Surrogate-model predictions

ScAl3(111) [Pm-3m] on Ti2AlN(0001) [P63/mmc] by ML-r2SCAN+rVV10 → work of separation 4.26 J/m²
KPrO2(10-14) [R-3m] on MoO3(100) [Pnma] by ML-r2SCAN+rVV10 → work of separation 1.05 J/m²
SrPd2(111) [Fd-3m] on RuAl(100) [Pm-3m] by ML-r2SCAN+rVV10 → work of separation 2.76 J/m²
AlB2(0001) [P6/mmm] on ZrO2(110) [Pca21] by ML-r2SCAN+rVV10 (remark: this method failed a lab check: work of separation) → work of separation 1.51 J/m²
Pt2Si(101) [I4/mmm] on LaNbO4(110) [C2/c] by ML-r2SCAN+rVV10 (remark: this method failed a lab check: work of separation) → work of separation 0.93 J/m²
Ni3Se2(01-12) [R32] on MgWO4(110) [P2/c] by ML-r2SCAN+rVV10 (remark: this method failed a lab check: work of separation) → work of separation 0.66 J/m²
HoTl(111) [Pm-3m] on V3Ge(110) [Pm-3n] by ML-r2SCAN+rVV10 → work of separation 3.29 J/m²
LaNi2(100) [Fd-3m] on WC(10-10) [P-6m2] by ML-r2SCAN+rVV10 → work of separation 3.81 J/m²
Ta5B6(010) [Cmmm] on Te2SO7(010) [Pmn21] by ML-r2SCAN+rVV10 (remark: this method failed a lab check: work of separation) → work of separation 0.87 J/m²
NiSb2(010) [Pnnm] on Ag2BaGeS4(110) [I-42m] by ML-r2SCAN+rVV10 (remark: this method failed a lab check: work of separation) → work of separation 0.83 J/m²
InI(001) [Cmcm] on Y2SiO5(20-1) [C2/c] by ML-r2SCAN+rVV10 → work of separation 0.85 J/m²
NiAl(110) [Pm-3m] on InP(111)B [F-43m] by ML-r2SCAN+rVV10 (remark: this method failed a lab check: work of separation) → work of separation 1.85 J/m²
TiB(101) [Pnma] on Lu(0001) [P63/mmc] by ML-r2SCAN+rVV10 → work of separation 3.59 J/m²
V(110) on a B-type pentoxide-structured Ta2O5(111) substrate by ML-r2SCAN+rVV10 (remark: this method failed a lab check: a work of adhesion's change between two substrates) → work of separation 2.74 J/m²
Hf(0001) [P63/mmc] on TiGe2(111) [Fddd] by ML-r2SCAN+rVV10 → work of separation 3.45 J/m²
Zr5Te6(10-10) [P-3m1] on Sr2PdO3(001) [Immm] by ML-r2SCAN+rVV10 (remark: this method failed a lab check: work of separation) → work of separation 0.39 J/m²
Zn(0001) [P63/mmc] on AgAlTe2(110) [I-42d] by ML-r2SCAN+rVV10 (remark: this method failed a lab check: work of separation) → work of separation 0.55 J/m²
Cmcm HfSi2(010) on P-3m1 MgO2H2(0001) by ML-r2SCAN+rVV10 (remark: this method failed a lab check: work of separation) → work of separation 0.32 J/m²
RbI(100) [Fm-3m] on Sb2Te3(0001) [R-3m] by ML-r2SCAN+rVV10 → work of separation 0.21 J/m²
Pt(111) [Fm-3m] on LuPd(100) [Pm-3m] by ML-r2SCAN+rVV10 → work of separation 5.28 J/m²
I4/mmm Y2BiO2(103) on P3121 Te(10-10) by ML-r2SCAN+rVV10 (remark: this method failed a lab check: work of separation) → work of separation 0.69 J/m²
TiAl(101) [P4/mmm] on GeO2(10-11) [P3121] by ML-r2SCAN+rVV10 (remark: this method failed a lab check: work of separation) → work of separation 2.71 J/m²
Zr3Te(101) [I-4] on NiAl(110) [Pm-3m] by ML-r2SCAN+rVV10 → work of separation 2.4 J/m²
MnPt(001) [P4/mmm] on MgH2(100) [P42/mnm] by ML-r2SCAN+rVV10 (remark: this method failed a lab check: work of separation) → work of separation 1.64 J/m²